Estimated by a model fitted to DFT

formula & theory & ideal work of separation [J/m^2] \\
\hline
cubic Fe$_3$O$_4$(100)/body-centered cubic Nb(110) interface & surrogate r2SCAN+rVV10 & 3 \\
3C-Ag(111)/413 MAX phase AlTi$_4$N$_3$(0001) interface & surrogate r2SCAN+rVV10 & 3.6 \\